{"compound": "HgZn₂Al₂", "space_group": "Immm, no. 71", "method": "ML-r²SCAN", "resistivity times mean free path along worst axis [×10⁻¹⁶ Ω m²]": 10}
{"compound": "YIn₆Al", "space_group": "Amm2, no. 38", "method": "ML-r²SCAN", "resistivity times mean free path along worst axis [×10⁻¹⁶ Ω m²]": 15}
{"compound": "TaNb₂C₂", "space_group": "C2/c, no. 15", "method": "ML-r²SCAN", "resistivity times mean free path along worst axis [×10⁻¹⁶ Ω m²]": 19}
{"compound": "Ba9Ge33Mo6Ir2", "space_group": "P4/nmm", "method": "ML-r²SCAN", "resistivity times mean free path along worst axis [×10⁻¹⁶ Ω m²]": 135}
{"compound": "Sr₃Sn₁₁", "space_group": "Immm, no. 71", "method": "ML-r²SCAN", "resistivity times mean free path along worst axis [×10⁻¹⁶ Ω m²]": 26}
{"compound": "MgIn₃FeSn₄Rh₄", "space_group": "Amm2, no. 38", "method": "ML-r²SCAN", "resistivity times mean free path along worst axis [×10⁻¹⁶ Ω m²]": 47}
{"compound": "Sc2MgZn", "space_group": "P4/mmm", "method": "ML-r²SCAN", "resistivity times mean free path along worst axis [×10⁻¹⁶ Ω m²]": 18}
{"compound": "Ta₂NbCo₆Pd₃", "space_group": "Fmmm, no. 69", "method": "ML-r²SCAN", "resistivity times mean free path along worst axis [×10⁻¹⁶ Ω m²]": 34}
{"compound": "Ti5V", "space_group": "Amm2", "method": "ML-r²SCAN", "resistivity times mean free path along worst axis [×10⁻¹⁶ Ω m²]": 26}
{"compound": "LiYGe₄", "space_group": "P6̄m2, no. 187", "method": "ML-r²SCAN", "resistivity times mean free path along worst axis [×10⁻¹⁶ Ω m²]": 58}
{"compound": "ScTi3Co2", "space_group": "P-62m", "method": "ML-r²SCAN", "resistivity times mean free path along worst axis [×10⁻¹⁶ Ω m²]": 25}
{"compound": "LaRhAu₄", "space_group": "R3, no. 146", "method": "ML-r²SCAN", "resistivity times mean free path along worst axis [×10⁻¹⁶ Ω m²]": 36}
{"compound": "BaSiNi", "space_group": "Imma, no. 74", "method": "ML-r²SCAN", "resistivity times mean free path along worst axis [×10⁻¹⁶ Ω m²]": 37}
{"compound": "Hf₂Ti₆Ge₄Pd₃", "space_group": "P6̄2m, no. 189", "method": "ML-r²SCAN", "resistivity times mean free path along worst axis [×10⁻¹⁶ Ω m²]": 41}
{"compound": "Ca3Al5", "space_group": "P63/mmc", "method": "ML-r²SCAN", "resistivity times mean free path along worst axis [×10⁻¹⁶ Ω m²]": 27}
{"compound": "CaTi₂Cd₆PtRh₂", "space_group": "Cmcm, no. 63", "method": "ML-r²SCAN", "resistivity times mean free path along worst axis [×10⁻¹⁶ Ω m²]": 38}